Estimates for ideal, clean interfaces

ML-r2SCAN+rVV10 run on ScAl₃(100) [Pm-3m] on a Hf₃Si₂(100) [P4/mbm] substrate finished: work of separation = 2.96 J/m²
ML-r2SCAN+rVV10 run on RuO₂(110) [P4₂/mnm] on a Ru(10-11) [P6₃/mmc] substrate finished: work of separation = 3.01 J/m²
ML-r2SCAN+rVV10 run on CuPd(110) in contact with B-terminated MgB₂(0001) (remark: this method has passed no lab check, and failed one on pairs that react) finished: work of separation = 4.08 J/m²
ML-r2SCAN+rVV10 run on Pd₃Sn(111) [Pm-3m] on a Tc(10-11) [P6₃/mmc] substrate finished: work of separation = 4.28 J/m²
ML-r2SCAN+rVV10 run on NbPd₃(001) [I4/mmm] on a ZrRu(110) [Pm-3m] substrate finished: work of separation = 4.35 J/m²
ML-r2SCAN+rVV10 run on GaSb(110) [F-43m] on a La₂Hf₂O₇(110) [Fd-3m] substrate finished: work of separation = 0.5 J/m²
ML-r2SCAN+rVV10 run on Pd₃Te₂(110) [Cmcm] on a TaAs(103) [I4₁md] substrate finished: work of separation = 1.65 J/m²
ML-r2SCAN+rVV10 run on Nb(100) [Im-3m] on a NiSb(0001) [P6₃/mmc] substrate finished: work of separation = 4.21 J/m²
ML-r2SCAN+rVV10 run on P4/mbm Nb3B2(110) on P63/mcm Y5Si3(10-10) finished: work of separation = 4.11 J/m²
ML-r2SCAN+rVV10 run on Ti₂AlC(0001) [P6₃/mmc] on a Sr₂B₂O₅(100) [P2₁/c] substrate (remark: this method failed a lab check: work of separation) finished: work of separation = 1.12 J/m²
ML-r2SCAN+rVV10 run on Th₂N₂Te(101) [I4/mmm] on an Ag₂BaSnS₄(010) [I222] substrate finished: work of separation = 0.63 J/m²
ML-r2SCAN+rVV10 run on YGe(010) [Cmcm] on an Ag₂BaS₂(0001) [P-3m1] substrate (remark: this method failed a lab check: work of separation) finished: work of separation = 1.59 J/m²
ML-r2SCAN+rVV10 run on MoP(0001) [P-6m2] on a Cu₃VSe₄(110) [P-43m] substrate (remark: this method failed a lab check: work of separation) finished: work of separation = 2.14 J/m²
ML-r2SCAN+rVV10 run on I4/mmm In(110) on P-3m1 CaCd2P2(10-11) (remark: this method failed a lab check: work of separation) finished: work of separation = 0.76 J/m²
ML-r2SCAN+rVV10 run on Cu₂CdGeSe₄(001) [I-42m] on a CdS(100) [F-43m] substrate finished: work of separation = 1.09 J/m²
ML-r2SCAN+rVV10 run on MoSi₂(001) [I4/mmm] on a Ga(100) [Cmce] substrate finished: work of separation = 1.79 J/m²